Crystal	Symmetry	Case	Method	Remark	Result
NdCd(111)/tetragonal GeO2(101) interface	-	-	ML-r²SCAN+rVV10	this method failed a lab check	work of separation 3.1 J/m²
Ti3Al(0001)/SnSe2(0001) interface	-	-	ML-r²SCAN+rVV10	this method failed a lab check	work of separation 3.2 J/m²
Ba8Te9	R-3m	Te migration by the vacancy mechanism, path: the easiest	ML-r²SCAN+rVV10 on a learned potential's paths	-	migration barrier 1.4 eV
Sn in Cu at 550 K	-	-	ML-r2SCAN	-	free energy of segregation to grain boundaries -0.6 eV
InAsP (87.5% P)/Hg0.5Zn0.5S0.9375Se0.0625 heterojunction, (001) orientation, at the in-plane lattice constant of GaAs	-	-	ML-HSE06 + spin-orbit coupling	this method failed a lab check	hole barrier from the first layer into the second 0.7 eV
orthorhombic Ba6Ca8Se7O7	Pccn	-	ML-r2SCAN	-	formation energy -2.7 eV per atom
rhombohedral NaScTeS	R-3m	-	ML-HSEsol	-	static dielectric constant 16
rhombohedral CsTl2AlF6(02-21) surface	R-3m	-	ML-r2SCAN	-	ionization potential 6.5 eV
tetragonal NaOs2Br8	I4/mmm	-	ML-r²SCAN+rVV10	-	formation energy -0.4 eV per atom
rhombohedral Sb	R-3m	dilute Cu solute	ML-r²SCAN+rVV10	-	heat of solution from its element 1.1 eV
amorphous Sn85Sr9Ga6 oxide	-	-	ML-r2SCAN	a learned potential made the glass	static dielectric constant 14
V2Pb3Ge	R-3m	-	ML-r2SCAN	-	bulk modulus 55 GPa
tetragonal Ca4In2Te2S5	P4/mbm	-	ML-r²SCAN+rVV10	without LO-TO splitting	highest zone-center phonon frequency 371 cm⁻¹
amorphous N oxynitride with 77% N	-	-	ML-r2SCAN	a learned potential made the glass	static dielectric constant 6.4
tetragonal Zr2MoPd	P4/mmm	-	ML-r2SCAN	-	bulk modulus 151 GPa
tetragonal NbO(AsO4)	P4/n	N-for-O substitution	ML-r²SCAN with HSE06 band edges	further charges may be stable	transition level above valence band (+1/0) 1.7 eV
rhombohedral ZnWO3	R-3	-	ML-r²SCAN+U and HSE06	-	electronic permittivity 6.4
triclinic V7O13	P1	-	ML-r²SCAN+U	-	hole mass 5 m_e
BeAu contact to GaAs(001)	-	-	ML-r2SCAN	-	interface energy 0.9 J/m²
hexagonal YAu2Zn3(0001) surface	P6/mmm	-	ML-r2SCAN	-	surface energy 1.3 J/m²
monoclinic RbPrP4O12	C2/c	-	ML-r2SCAN	-	hole mass 16 m_e
crystalline Ti3CrN4/ZrO2 gate stack, with 4.5 interfacial O atoms per nm²	-	-	ML-r2SCAN	a learned potential made the glass	unrelaxed work of separation 4.5 J/m²
In0.5Ga0.5As0.5625P0.4375/Zn0.8125Cd0.1875S0.875Se0.125 heterojunction, (001) orientation, at the in-plane lattice constant of GaAs	-	-	ML-HSE06 + spin-orbit coupling	this method failed a lab check	electron barrier from the first layer into the second 0.2 eV
La0.7B0.3O1.5 on an InSb substrate	-	-	ML-r²SCAN with hybrid band edges	a learned potential made the glass; this method failed a lab check	electron barrier 3.6 eV